Rough figures, taken from calculations and perturbed at random.

With the approximate PBE0 functional, the binding energy (positive if they attract) (Si_Hf(0) + O_i(+2) → Si_Hf–O_i(+2)) for the oxygen self-interstitial next to silicon replacing hafnium in HfZrO4 (hafnium zirconate) (Pc, an ordered alloy) (remark: the host may rearrange around O_i(+2)) works out to about 1.28 eV.
Property: segregation energy at the deepest site; system: sulfur in silver at 500 K; approximate r2SCAN meta-GGA value: -0.8 eV.
For reference, the approximate r²SCAN+rVV10 with HSE06 band edges hole barrier for ErMg(100)/BaSrTi2O6(110) [perovskite (100)] (remark: this method failed a lab check: a barrier's change between two metals on one substrate; 4f levels left out) is 2.94 eV.
For the electron barrier from the lower sheet into the upper of the MgBr2/WSe2 vdW heterojunction, approximate r²SCAN+rVV10 with HSE06 band edges yields 1.28 eV.
The value we adopt for the approximate HSE06 hybrid DFT binding energy (positive if they attract) (between neutral defects) of interstitial H next to interstitial H in zinc-blende GaAs (F-43m) is 3.40 eV.
As for germanium replacing yttrium next to fluorine replacing oxygen in bixbyite yttrium(III) oxide (remark: some electrons of F_O–Ge_Y(-4) may be the host's own; the host may rearrange around F_O–Ge_Y(-4)), the transition level above valence band (-2/-4) with approximate HSE06 hybrid DFT comes out at 5.78 eV.
In this work, the binding energy (positive if they attract) (between neutral defects) for an oxygen-site vacancy next to carbon replacing oxygen in m-hafnium dioxide at the approximate HSE06 hybrid DFT level is 3.43 eV.
For reference, the approximate r²SCAN with HSE06 band edges hole barrier for 3C-SiC(001) contacted by LaSe (remark: this method failed its lab check) is about 1.24 eV.
Question: For Be on Ga's site next to Te on As's site in CuAu-I ordered InGaAs2 (P-4m2, an ordered alloy), what is the binding energy (positive if they attract) (between neutral defects) in approximate HSE06 hybrid DFT? Answer: 0.72 eV.
Using approximate r2SCAN meta-GGA, we find that the metastable transition level above valence band (0/-1) for the nitrogen self-interstitial next to silicon replacing aluminum in wurtzite aluminium nitride (P63mc) is 4.9 eV.
In the approximate r²SCAN+rVV10 with HSE06 band edges description of an Au(001) coating on SrHfO3(001) (orthorhombic perovskite type), the electron barrier is 3.03 eV.
The value we adopt for the approximate HSE06 hybrid DFT binding energy (positive if they attract) (Fermi level at the valence band's top) of Ga on Zn's site next to Si on Zn's site in wurtzite ZnO (P63mc) is about -1.5 eV.
With exchange and correlation described by approximate r2SCAN meta-GGA, the binding energy (positive if they attract) (Al_Hf(-1) + v_O(+1) → Al_Hf–v_O(0)) for Al on Hf's site next to a vacancy of O in HfZrO4 (Pc, an ordered alloy) is about 0.8 eV.
For Hg0.1875Cd0.8125S0.75Te0.25/In0.0625Al0.1875Ga0.75Sb on GaSb(110), the approximate HSE06 + SOC hole barrier from the first layer into the second is about -1.0 eV.
